formula & symmetry & theory & result \\
\hline
Ca3Al8OsO16 & P1, No. 1 & ML-HSE06 & predicted band gap with spin-orbit coupling 3.17 eV \\
Sr3Pt2Cd2 & Pbcm, No. 57 & ML-r2SCAN & density 7.56 g/cm³ \\